Estimated by a model fitted to DFT

Crystal  Method  Work of separation W_sep [J/m^2]
Zr₂Ni(110)/CrB₄(001) interface  ML-estimated r2SCAN+rVV10  5.13